Machine-learning estimates, not calculations

Calculations on Fe₃Al (110) deposited on CuGaSe₂ (101) with ML-r2SCAN+rVV10 (remark: this method failed a lab check: work of separation) yield a work of separation of 1.8 J/m².

With ML-r2SCAN+rVV10, we obtain for P-6m2 NbN(10-10) on P-3m1 Sb2Te(0001) a work of separation of 0.5 J/m².

With ML-r2SCAN+rVV10, we obtain for Pd (111) deposited on Ni₃Ge (110) a work of separation of 4.2 J/m².

Calculations on Pnma NiSi(001) on P4/mbm Nb3Si2(110) with ML-r2SCAN+rVV10 yield a work of separation of 4.2 J/m².

With ML-r2SCAN+rVV10, we obtain for CoGa (110) deposited on TeO₃ (12-32) (remark: this method failed a lab check: work of separation) a work of separation of 2.5 J/m².

With ML-r2SCAN+rVV10, we obtain for Sc₂Se₃ (001) deposited on CdF₂ (111) a work of separation of 0.9 J/m².

With ML-r2SCAN+rVV10, we obtain for the interface between V (110) and ZrSiO₄ (100) (remark: this method failed a lab check: a work of adhesion's change between two substrates) a work of separation of 1.8 J/m².

With ML-r2SCAN+rVV10, we obtain for P63/mmc VP(10-10) on Pmmn Ag3Sn(001) a work of separation of 1.5 J/m².

Calculations on SrSi₆N₈ (010) deposited on InTaO₄ (010) with ML-r2SCAN+rVV10 yield a work of separation of 1.6 J/m².

With ML-r2SCAN+rVV10, we obtain for NiSb₂ (010) deposited on TiAl₃ (112) a work of separation of 1.7 J/m².

Calculations on Ag(111) on NiGe(210) (MnP structure) with ML-r2SCAN+rVV10 (remark: this method has passed no lab check, and failed one on pairs that react) yield a work of separation of 1.9 J/m².

With ML-r2SCAN+rVV10, we obtain for Im-3m Li(110) on Fddd Sc2Te3(001) (remark: this method failed a lab check: work of separation) a work of separation of 1.1 J/m².

With ML-r2SCAN+rVV10, we obtain for F-43m GaSb(100) on I41/amd ThCl4(001) a work of separation of 0.4 J/m².

Calculations on R-3m Bi(01-12) on P-3m1 SrMg2Bi2(10-11) with ML-r2SCAN+rVV10 (remark: this method failed a lab check: work of separation) yield a work of separation of 0.5 J/m².

Calculations on P63/mmc Ho(10-10) on P42/mnm TiO2(100) with ML-r2SCAN+rVV10 (remark: this method failed a lab check: work of separation) yield a work of separation of 2.8 J/m².

Calculations on Pm-3m ScAl3(110) on Pm-3m ZrRh3(100) with ML-r2SCAN+rVV10 yield a work of separation of 4.7 J/m².

Calculations on Ti₃Ge (101) deposited on MgBe₂N₂ (0001) with ML-r2SCAN+rVV10 (remark: this method failed a lab check: work of separation) yield a work of separation of 1.6 J/m².

With ML-r2SCAN+rVV10, we obtain for Fe (110) deposited on Mo₃Si (110) a work of separation of 4.8 J/m².

Calculations on Cmcm CaTi2O4(001) on Im-3m Mo(110) with ML-r2SCAN+rVV10 yield a work of separation of 2.4 J/m².

With ML-r2SCAN+rVV10, we obtain for NbIr₃ (110) deposited on InBr (010) (remark: this method failed a lab check: work of separation) a work of separation of 1.8 J/m².

With ML-r2SCAN+rVV10, we obtain for TaP (001) deposited on BaGeF₆ (10-10) (remark: this method failed a lab check: work of separation) a work of separation of 1.1 J/m².

Calculations on Fd-3m LaMg2(100) on Fm-3m ZrN(100) with ML-r2SCAN+rVV10 yield a work of separation of 1.8 J/m².

Calculations on HoMg (100) deposited on RbAlF₄ (001) with ML-r2SCAN+rVV10 (remark: this method failed a lab check: work of separation) yield a work of separation of 0.4 J/m².

Calculations on AuSn₄ (110) deposited on LuNbO₄ (110) with ML-r2SCAN+rVV10 (remark: this method failed a lab check: work of separation) yield a work of separation of 0.7 J/m².

Calculations on Zn(0001) on V2C(111) (ζ-Fe2N structure) with ML-r2SCAN+rVV10 (remark: this method has passed no lab check, and failed one on pairs that react) yield a work of separation of 2.7 J/m².

Calculations on Ima2 Sr2In2O5(100) on Pnma SrH2(001) with ML-r2SCAN+rVV10 yield a work of separation of 2.2 J/m².

With ML-r2SCAN+rVV10, we obtain for Fm-3m Au(110) on I4/mmm Rb2HgO2(110) (remark: this method failed a lab check: work of separation) a work of separation of 0.7 J/m².

Calculations on the interface between Ba (110) and KCl (001) with ML-r2SCAN+rVV10 (remark: this method failed a lab check: a work of adhesion's change between two substrates) yield a work of separation of 0.2 J/m².

Calculations on the interface between CoAl (110) and WO₂ (111) with ML-r2SCAN+rVV10 (remark: this method has passed no lab check, and failed one on pairs that react) yield a work of separation of 2.1 J/m².

Calculations on Cs₂TeBr₆ (111) deposited on CdCl₂ (0001) with ML-r2SCAN+rVV10 yield a work of separation of 0.2 J/m².

Calculations on TiRu (111) deposited on CaZnF₄ (001) with ML-r2SCAN+rVV10 (remark: this method failed a lab check: work of separation) yield a work of separation of 1.5 J/m².

Calculations on Im-3m W(111) on I4/mmm OsAl2(001) with ML-r2SCAN+rVV10 (remark: this method failed a lab check: work of separation) yield a work of separation of 4 J/m².